Approximate values from a learned model for possibly hypothetical materials (not simulated directly):

Compound & Symmetry & Case & Method & Remark & Result \\
\hline
AcThPaO6 & No. 44 & Pa interstitial migration, ion charge: 2, path: the easiest & ML-r²SCAN on a learned potential's paths & - & migration barrier 1.60 eV \\
non-crystalline Al0.59Si0.41OxNy (N/(N+O) = 0.29) & - & - & an ML model of a learned potential & - & density 2.81 g/cm³ \\
amorphous Al53Si33La14 oxynitride with 91% N & - & - & ML-r²SCAN with HSE06's shift & a learned potential made the glass; this method failed a lab check & estimated Tauc gap 4.08 eV \\
YFeGeH & No. 129 & - & ML-DFT (PBEsol) & - & bulk modulus 108 GPa \\
GeAsSe (001) on gallium(III) selenide (010) & - & - & ML-r²SCAN+rVV10 with HSE06 band edges & - & valence offset (film less substrate) -0.63 eV \\
BeAl2SnN4 & No. 8 & (112)-oriented surface & ML-r²SCAN+rVV10 & - & surface energy 2.27 J/m² \\
NaLi2ErO3 & P21/c & at 300 K & ML-r2SCAN meta-GGA & - & isotopically pure lattice thermal conductivity 3.6 W/(m K) \\
Al0.3125Ga0.6875P/Al0.5625Ga0.4375P interface, pseudomorphic on In0.0625Al0.9375P(001) & - & - & ML-HSE06 + SOC & this method failed a lab check & electron barrier from the first layer into the second -0.13 eV \\